ML-r²SCAN+rVV10 predicts that the interchange of one As atom and one S atom in AsS [Fm-3m] (charge: 0) has an energy to exchange two nearby atoms of 0.40 eV.
ML-r²SCAN gives the interchange of one Cs atom and one B atom in α-CsB₅O₈ (charge: 0) an energy to exchange two nearby atoms of 5.72 eV.